{"compound": "monoclinic Ti₂Te₃(100) surface", "space_group": "C2/m, No. 12", "method": "ML-r²SCAN", "N adsorption energy (r2SCAN) [eV]": -0.12}
{"compound": "cubic Li₃Os(100) surface", "space_group": "Fm-3m, No. 225", "method": "ML-r²SCAN", "S adsorption energy (r2SCAN) [eV]": -3.06}